| Crystal | Theory | Remark | Static k value |
|---|---|---|---|
| silicon aluminum boron oxynitride glass (Al/(Si+Al+B) = 0.22, B/(Si+Al+B) = 0.16, N/(N+O) = 0.46) | ML-DFT (r2SCAN) | a learned potential made the glass | 6.52 |